{"formula": "amorphous W79B17La4", "xc": "ML-r²SCAN", "remark": "a learned potential made the glass", "mass density ρm [g/cm3]": 16.35}